Machine-learning estimates, not calculations

Calculations on P on Si's site next to Sn on Si's site in beta-Si3N4 (space group P63/m) with ML-predicted DFT-HSE06 yield a pairing energy (neutral defects, positive if bound) of 0.45 eV.
With surrogate DFT-HSE06, we obtain for Nb_Ga-Sr_Ga in wurtzite gallium mononitride (space group P63mc) a pairing energy ((Nb_Ga-Sr_Ga)^{0} from Nb_Ga^{+1} + Sr_Ga^{-1}, positive if bound) of 0.72 eV.
Calculations on Re_Hf-Sc_Hf in hafnium(IV) oxide (space group Pca21) with ML-DFT-HSE06 (remark: shallow levels aren't counted) yield an ε(+2/+1) − E_v of 2.4 eV.
Calculations on F_i-O_i in 2H-tungsten(IV) selenide with ML-predicted DFT-HSE06 yield a pairing energy (Fermi energy at mid-gap, positive if bound) of 0.31 eV.
With ML-DFT-r2SCAN, we obtain for interstitial ruthenium (Ru_i) diffusion in diamond-cubic elemental silicon (q = +2) a migration barrier of 1.2 eV.
Calculations on Li_Al-Sc_La in rhombohedral lanthanum aluminium oxide with ML-estimated DFT-HSE06 (remark: shallow levels aren't counted) yield an ε(0/-1) − E_v of 1 eV.
With ML-DFT-HSE06, we obtain for Na_Si-Nb_Si in α-quartz silicon(IV) oxide (space group P3221) a pairing energy (neutral defects, positive if bound) of 4.92 eV.
With ML-predicted DFT-HSE06, we obtain for Ca_Ga-N_Sb in zinc-blende gallium(III) antimonide (space group F-43m) a pairing energy ((Ca_Ga-N_Sb)^{-1} from Ca_Ga^{-1} + N_Sb^{0}, positive if bound) of 0.92 eV.